Q: What does ML-r2SCAN meta-GGA give for orthorhombic Hf₅C₄N (Immm)?
A: The product of resistivity and electron mean free path along the least favourable axis is 25.6 ×10⁻¹⁶ Ω m².

Task: estimate the ML-r2SCAN meta-GGA result for Re2Rh (Cmmm).
Answer: product of resistivity and electron mean free path along the least favourable axis 10.5 ×10⁻¹⁶ Ω m²

Task: estimate the ML-r2SCAN meta-GGA result for Fe6Co5Ag (Immm).
Answer: product of resistivity and electron mean free path along the least favourable axis 11.7 ×10⁻¹⁶ Ω m²

Q: What does ML-r2SCAN meta-GGA give for rhombohedral SrVCrSi₃ (R3̄)?
A: The product of resistivity and electron mean free path along the least favourable axis is 85 ×10⁻¹⁶ Ω m².

Task: estimate the ML-r2SCAN meta-GGA result for hexagonal NbGe₄Rh₃Au₅ (P6₃/mmc).
Answer: product of resistivity and electron mean free path along the least favourable axis 27.6 ×10⁻¹⁶ Ω m²

Task: estimate the ML-r2SCAN meta-GGA result for tetragonal SrCoSn (P4/nmm).
Answer: product of resistivity and electron mean free path along the least favourable axis 64 ×10⁻¹⁶ Ω m²

Task: estimate the ML-r2SCAN meta-GGA result for monoclinic Sc₅Ti₃Zn₇Co₂Ni₄ (Cm).
Answer: product of resistivity and electron mean free path along the least favourable axis 37.4 ×10⁻¹⁶ Ω m²

Q: What does ML-r2SCAN meta-GGA give for hexagonal ScAgGe (P6̄2m)?
A: The product of resistivity and electron mean free path along the least favourable axis is 147 ×10⁻¹⁶ Ω m².

Q: What does ML-r2SCAN meta-GGA give for tetragonal Pt₅InBi (P4/mmm)?
A: The product of resistivity and electron mean free path along the least favourable axis is 32.0 ×10⁻¹⁶ Ω m².

Q: What does ML-r2SCAN meta-GGA give for tetragonal CaHfZrIr₂ (I4̄m2)?
A: The product of resistivity and electron mean free path along the least favourable axis is 18.8 ×10⁻¹⁶ Ω m².

Task: estimate the ML-r2SCAN meta-GGA result for Mn5Ru6Ga (Immm).
Answer: product of resistivity and electron mean free path along the least favourable axis 20.8 ×10⁻¹⁶ Ω m²

Task: estimate the ML-r2SCAN meta-GGA result for tetragonal Sc₅Ni₄Zr (P4/mmm).
Answer: product of resistivity and electron mean free path along the least favourable axis 18.2 ×10⁻¹⁶ Ω m²

Task: estimate the ML-r2SCAN meta-GGA result for Ca3LaY2Al6Zn2 (C2/c).
Answer: product of resistivity and electron mean free path along the least favourable axis 42.8 ×10⁻¹⁶ Ω m²

Q: What does ML-r2SCAN meta-GGA give for tetragonal Pt₉AuGa₂ (P4/mmm)?
A: The product of resistivity and electron mean free path along the least favourable axis is 13.9 ×10⁻¹⁶ Ω m².

Q: What does ML-r2SCAN meta-GGA give for monoclinic Zr₂Ti₄Ge₃C₃ (C2/c)?
A: The product of resistivity and electron mean free path along the least favourable axis is 22.8 ×10⁻¹⁶ Ω m².

Q: What does ML-r2SCAN meta-GGA give for monoclinic Sr₂NiPtIn₄ (C2/m)?
A: The product of resistivity and electron mean free path along the least favourable axis is 26.7 ×10⁻¹⁶ Ω m².

Task: estimate the ML-r2SCAN meta-GGA result for orthorhombic Sr₂Pt₈Ge (Amm2).
Answer: product of resistivity and electron mean free path along the least favourable axis 27.4 ×10⁻¹⁶ Ω m²

Task: estimate the ML-r2SCAN meta-GGA result for triclinic Mg₈In₇SiPd₂₄ (P1).
Answer: product of resistivity and electron mean free path along the least favourable axis 21.8 ×10⁻¹⁶ Ω m²

Task: estimate the ML-r2SCAN meta-GGA result for PtPdAs4 (P2/m).
Answer: product of resistivity and electron mean free path along the least favourable axis 41.5 ×10⁻¹⁶ Ω m²

Task: estimate the ML-r²SCAN+U result for tetragonal Na₂Co₂F₇ (I4₁/amd).
Answer: product of resistivity and electron mean free path along the least favourable axis 268 ×10⁻¹⁶ Ω m²

Q: What does ML-r2SCAN meta-GGA give for Ga8NiW6Au3 (R3m)?
A: The product of resistivity and electron mean free path along the least favourable axis is 60 ×10⁻¹⁶ Ω m².

Q: What does ML-r2SCAN meta-GGA give for tetragonal Ru₂TaHf (P4/mmm)?
A: The product of resistivity and electron mean free path along the least favourable axis is 12.4 ×10⁻¹⁶ Ω m².

Q: What does ML-r2SCAN meta-GGA give for TiRhPdAl (I-4m2)?
A: The product of resistivity and electron mean free path along the least favourable axis is 55 ×10⁻¹⁶ Ω m².

Task: estimate the ML-r2SCAN meta-GGA result for La6Si2Bi (Immm).
Answer: product of resistivity and electron mean free path along the least favourable axis 62 ×10⁻¹⁶ Ω m²

Task: estimate the ML-r2SCAN meta-GGA result for MgIr6In4 (P-6m2).
Answer: product of resistivity and electron mean free path along the least favourable axis 19.8 ×10⁻¹⁶ Ω m²

Q: What does ML-r2SCAN meta-GGA give for trigonal Ca₈Pd₂Pt₇Au₃ (P3̄m1)?
A: The product of resistivity and electron mean free path along the least favourable axis is 35.9 ×10⁻¹⁶ Ω m².

Q: What does ML-r2SCAN meta-GGA give for tetragonal LaRh₂Zn₉ (I4₁/amd)?
A: The product of resistivity and electron mean free path along the least favourable axis is 22.0 ×10⁻¹⁶ Ω m².

Task: estimate the ML-r2SCAN meta-GGA result for orthorhombic Y₃Zr₇Ga₉Pd₈Pt₂ (Cmmm).
Answer: product of resistivity and electron mean free path along the least favourable axis 57 ×10⁻¹⁶ Ω m²

Q: What does ML-r2SCAN meta-GGA give for rhombohedral Si₃NbTi₈ (R3m)?
A: The product of resistivity and electron mean free path along the least favourable axis is 27.3 ×10⁻¹⁶ Ω m².

Task: estimate the ML-r2SCAN meta-GGA result for tetragonal Y₄HoMoPdPt₄ (I4̄m2).
Answer: product of resistivity and electron mean free path along the least favourable axis 28.7 ×10⁻¹⁶ Ω m²

Task: estimate the ML-r2SCAN meta-GGA result for Y3Zn16Ga12Sn2 (P4/mmm).
Answer: product of resistivity and electron mean free path along the least favourable axis 42.3 ×10⁻¹⁶ Ω m²

Task: estimate the ML-r2SCAN meta-GGA result for rhombohedral Nb₈InSb (R3̄m).
Answer: product of resistivity and electron mean free path along the least favourable axis 16.9 ×10⁻¹⁶ Ω m²